Estimates, from a fitted model

# ML-estimated band gap [electron-volts]; ML-estimated atomic volume Ω [Å³]; ML-estimated compression modulus [GPa]; ML-estimated thermal conductivity [W/m·K]; ML-estimated highest phonon frequency ω_max [cm⁻¹]
LiGd0.9Al0.1Cl4, 5.80 23.1 33.8 1.35 330
La4Ti0.16O3.84Se2S, 2.12 20.7 82 2.35 520
Sb3Os, 0.11 23.7 110 6.0 230
Mg4Al6O13, 7.81 9.34 195 13.1 780
PdSe1.4S0.6, 0.64 20.6 40.9 9.6 370
LiMnNaO2, 3.28 11.25 72 2.79 600
RbRuSeO, 0.72 22.8 39.4 2.17 700
Rb2Ni3Se4 (Fmmm), 0.99 24.7 23.9 1.55 280